Estimated by a model fitted to DFT

face-centered cubic Pd(100)/orthorhombic Sr$_2$PdO$_3$(001)
functional: estimated r2SCAN+rVV10
remark: this method failed a lab check: work of separation
separation work: 1.1 J m⁻²